Values estimated by a neural network for real and hypothetical materials:

crystal; functional; remark; ideal work of separation (W_sep) [J m⁻²]
ZnSnP2(100) on a SnO2(100) substrate; ML-r2SCAN+rVV10; this method failed a lab check; 1.04
P63/mmc Ti2AlC(0001) on P63mc CdBr2(0001) [4H polytype]; ML-r2SCAN+rVV10; this method failed a lab check; 1.57
R-3 Y6WO12(10-11) on R-3 Ba2BiSbO6(01-12), fit 3; ML-r2SCAN+rVV10; this method failed a lab check; 1.56
Ti3InN(110) on a Ba2ZrS4(001) substrate; ML-r2SCAN+rVV10; this method failed a lab check; 1.85
InGaN2(100) [wurtzite (11-20)] on a SrF2(111) substrate; ML-r2SCAN+rVV10; this method failed a lab check; 0.94
CaS(100) on an InF3(01-12) substrate; ML-r2SCAN+rVV10; this method failed a lab check; 0.88
R32 Ni3Se2(11-20) on P-4m2 AlInAs2(001) [zincblende (100)]; ML-r2SCAN+rVV10; this method failed a lab check; 1.29
Sn(110) on a hexagonal Si3N4(10-10) substrate, fit 2; ML-r2SCAN+rVV10; this method failed a lab check; 1.77
PrHg(100) on a LiOH(001) substrate; ML-r2SCAN+rVV10; this method failed a lab check; 0.64
BaSi2O5(100) on a rhombohedral MoS2(0001) substrate; ML-r2SCAN+rVV10; this method failed a lab check; 0.27
Cu3NbSe4(110) on a V3B2(100) substrate, fit 2; ML-r2SCAN+rVV10; this method failed a lab check; 2.76
CaHBr(001) on a SnS2(0001) substrate; ML-r2SCAN+rVV10; this method failed a lab check; 0.20